Estimated by a model fitted to DFT

monoclinic hafnium(IV) oxide, pair made of a Lu dopant on a Hf site and Fe in an interstitial position by ML-predicted HSE06 => pair binding energy ((Lu_Hf–Feᵢ)³⁺ formed from Lu_Hf⁻ + Feᵢ⁴⁺, positive = bound) 1.22 eV